Estimated by a model fitted to DFT

Calculations on orthorhombic V3B4(001) on a cubic LaSb(100) substrate with ML-predicted r2SCAN+rVV10 yield a work of separation W_sep of 2.27 J/m2.
Calculations on orthorhombic Ta3S2(010) on a monoclinic Pd7Se2(10-1) substrate with ML-predicted r2SCAN+rVV10 yield a work of separation W_sep of 1.11 J/m2.